1. C8H16BaN4O9S2 in P-1: ML-r2SCAN+rVV10 estimated band gap volume deformation potential 0.88 eV
2. C10H18O4Ti in P-1: ML-r2SCAN+rVV10 estimated band gap volume deformation potential 0.50 eV
3. PbPr2Se4 in I-42d: ML-r2SCAN+rVV10 (remark: 4f levels left out) estimated band gap volume deformation potential 1.96 eV
4. MgP2N4 in Amm2: ML-r2SCAN+rVV10 estimated band gap volume deformation potential -2.58 eV
5. KAgTeBr6 in P312: ML-r2SCAN+rVV10 estimated band gap volume deformation potential 0.76 eV
6. ZnBi3Fe3TiO12 in R3: ML-r2SCAN+U estimated band gap volume deformation potential 0.83 eV
7. SmAsS4 in I41/acd: ML-r2SCAN meta-GGA (remark: 4f levels left out) estimated band gap volume deformation potential -0.76 eV
8. La6IrO12 in R-3: ML-r2SCAN meta-GGA estimated band gap volume deformation potential 1.23 eV
9. CaHgO2 in Cmcm: ML-r2SCAN meta-GGA estimated band gap volume deformation potential 0.33 eV
10. CaCu(SeO4)2 in P-1: ML-r2SCAN meta-GGA estimated band gap volume deformation potential 0.89 eV
11. BaGe(TeO4)2 in R-3m: ML-r2SCAN meta-GGA estimated band gap volume deformation potential -2.76 eV
12. NiV(BO3)2 in P-1: ML-r2SCAN+U estimated band gap volume deformation potential 0.58 eV
13. Rb2CsBiF6 in Fm-3m: ML-r2SCAN meta-GGA estimated band gap volume deformation potential 0.22 eV
14. VSb2F11 in I4/mcm: ML-r2SCAN meta-GGA estimated band gap volume deformation potential 2.48 eV
15. C9H7NOS2 in P2_1/c: ML-r2SCAN+rVV10 estimated band gap volume deformation potential 1.31 eV
16. C14H8Cl2N2O2 in P2_1/c: ML-r2SCAN+rVV10 estimated band gap volume deformation potential 1.35 eV